Crystal & Symmetry & Method & Birefringence in the long-wavelength limit \\
\hline
Gd4MgCr3S12 & P-1 & ML-r²SCAN+U shifted to the HSE06 gap & 0.209 \\
Fr3BaCa2Cl9 & P-3m1 & ML-r²SCAN shifted to the HSE06 gap & 0.0024 \\
KUTaO6 & Imma & ML-r²SCAN shifted to the HSE06 gap & 0.0180 \\
BaHfCrN4 & P2_1/m & ML-r²SCAN shifted to the HSE06 gap & 0.214 \\
Ca6In7O16F & I-42d & ML-r²SCAN shifted to the HSE06 gap & 0.0055 \\
K3SbSe4 & Pnma & ML-r²SCAN+rVV10 shifted to the HSE06 gap & 0.043 \\
Li2SrGeTe4 & P1 & ML-r²SCAN+rVV10 shifted to the HSE06 gap & 0.089 \\
C14H14Cl2N4Pb & P2/c & ML-r²SCAN+rVV10 shifted to the HSE06 gap & 0.32 \\
Sr3Ca3ZrS8 & R-3m & ML-r²SCAN+rVV10 shifted to the HSE06 gap & 0.0173 \\
Ge3OF6 & P1 & ML-r²SCAN+U shifted to the HSE06 gap & 0.069 \\
B2SrO4 & I4cm & ML-r²SCAN shifted to the HSE06 gap & 0.033 \\
ErZn3P3 & P6_3/mmc & ML-r²SCAN+rVV10 shifted to the HSE06 gap & 0.060 \\